Estimated by a model fitted to DFT

1. monoclinic HfO₂ (P2₁/c, No. 14), Sn_Hf–Hfᵢ: estimated HSE06 hybrid DFT (remark: shallow levels aren't counted) (-/2-) level's depth below the conduction band minimum 0.43 eV